Throughout this document, values are a machine-learned model's estimates of what the named functional would produce, not calculations or measurements. Some random noise has been added.

If ML-HSE06 is used for the first-neighbour pair formed by substitutional Al on the Ga site and P at a site normally held by Ga in zinc-blende GaSb (remark: all defects neutral), the resulting pairwise binding energy is about 0.9 eV.
What does ML-HSE06 give for the binding energy (drop in energy from two distant neutral defects to one neutral pair) of Pd at a site normally held by N in the first coordination shell of the Zr_i defect in orthorhombic Si2N2O? about 3.09 eV.
For the 1NN complex of a single Ag atom replacing Ti with Zn substituting for Ti in TiO2 (I41/amd), we find the ML-HSE06 pairing energy (isolated neutral defects minus neutral pair, positive if bound) to be -0.46 eV.
In this work, the defect-pair binding energy (all species neutral, positive for attraction) for Ge at a site normally held by B adjacent to an empty N lattice site in BN (P63/mmc) at the ML-HSE06 level is 5.1 eV.
